Rough figures, taken from calculations and perturbed at random

alpha-aluminum oxide (R-3c), (N_O + Zr_Al) complex
functional: approximate HSE
binding energy (energy released on pairing) for Fermi level in the middle of the gap: 0.86 eV

alpha-quartz SiO2 (P3221), N on O's site next to interstitial F
functional: approximate HSE
remark: N_O–F_i can rearrange into a lower defect; F_i can rearrange into a lower defect
binding energy (energy released on pairing) for neutral pair from neutral constituents: 2.82 eV